Output of a DFT surrogate for real and hypothetical materials

When bilayer LaBr(OH)2 (group 62) is calculated with ML-r²SCAN+rVV10 (remark: this method failed a lab check), the work of adhesion (W_ad) is 0.628 J m⁻².